InP0.5As0.5–Ga0.8125Al0.1875Sb heterointerface (substrate: InP(001)); ML-HSE06+SOC (remark: this method failed a lab check); hole barrier from the first layer into the second -0.89 eV
trigonal CaPdF6 [P-3m1], point defect v_Pd; ML-hybrid DFT (HSE06) (remark: further charges may be stable); transition level above valence band (0/-1) 2.41 eV
N2S33Se56Si9 glass; ML-r2SCAN+rVV10 (remark: a learned potential made the glass); Young's modulus 10.9 GPa
triclinic V12N29 [P-1]; ML-r2SCAN+U; shear modulus 72 GPa
orthorhombic PrVCd2 [Cmcm]; ML-DFT (r2SCAN) (remark: 4f levels left out); predicted band gap 0.00 eV
orthorhombic K2Na3TlO4(001) slab [Pnnm]; an ML model of the study of adsorption in HSE06+D4 (starting from r2SCAN's structures); adsorption energy of N by HSE06+D4 2.21 eV
trigonal BiI3 [P-31m], point defect W_Bi; ML-hybrid DFT (HSE06) (remark: further charges may be stable); transition level above valence band (+1/0) 1.14 eV
hexagonal NaGaSi [P63mc], temperature: 300; ML-r2SCAN+rVV10; mean lattice thermal conductivity with one isotope of each element at 300 K by the Boltzmann equation in r2SCAN 5.1 W/(m K)